Estimates for ideal, clean interfaces

ML-estimated r2SCAN+rVV10 gives hexagonal Y5Ge3(10-10) grown on hexagonal SrTa4O11(10-12) (remark: this method failed a lab check: work of separation) a work of separation W_sep of 2.56 J/m2.
ML-estimated r2SCAN+rVV10 predicts that body-centered tetragonal In(110) grown on bcc Ta(110) has a work of separation W_sep of 2.66 J/m2.
ML-estimated r2SCAN+rVV10 predicts that cubic LaH2(111) grown on TiO2(101) (I4_1/amd) (remark: this method failed a lab check: work of separation) has a work of separation W_sep of 2.1 J/m2.
ML-estimated r2SCAN+rVV10 gives α2-Ti3Al(10-10) grown on cubic C(111) (remark: this method failed a lab check: work of separation) a work of separation W_sep of 6.32 J/m2.
ML-estimated r2SCAN+rVV10 gives cubic VN(100) grown on hcp Os(10-10) a work of separation W_sep of 3.23 J/m2.
ML-estimated r2SCAN+rVV10 predicts that orthorhombic NbB(010) grown on ZrSi2-type HfGe2(021) has a work of separation W_sep of 3.69 J/m2.
ML-estimated r2SCAN+rVV10 predicts that orthorhombic RuB2(001) grown on cubic HfPdSn(100) (remark: this method failed a lab check: work of separation) has a work of separation W_sep of 3.16 J/m2.
ML-estimated r2SCAN+rVV10 gives Sr(001) bonded to N-terminated TaN(11−21) (ε-TaN type) (remark: this method has passed no lab check, and failed one on pairs that react) a work of separation W_sep of 2.21 J/m2.
ML-estimated r2SCAN+rVV10 gives C15 NdPt2(100) grown on tetragonal TiGa3(101) a work of separation W_sep of 3.19 J/m2.
ML-estimated r2SCAN+rVV10 gives Pm-3m BaMoO3(100) on P-6m2 MoP(0001) a work of separation W_sep of 3.97 J/m2.
ML-estimated r2SCAN+rVV10 gives Pnma Cr3C2(100) on I-4 Zr3Te(100) a work of separation W_sep of 4.09 J/m2.
ML-estimated r2SCAN+rVV10 predicts that F-43m GaN(110) on F-43m TaRuSb(110) has a work of separation W_sep of 2.52 J/m2.
ML-estimated r2SCAN+rVV10 gives tetragonal WSi2(001) grown on rutile IrO2(101) a work of separation W_sep of 3.86 J/m2.
ML-estimated r2SCAN+rVV10 gives rock-salt NdTe(100) grown on cubic LaSn3(100) a work of separation W_sep of 1.18 J/m2.
ML-estimated r2SCAN+rVV10 gives cubic InP(100) grown on spinel ZnRh2O4(100) a work of separation W_sep of 3.17 J/m2.
ML-estimated r2SCAN+rVV10 gives cubic TiN(100) grown on trigonal TiSe2(0001) a work of separation W_sep of 1.2 J/m2.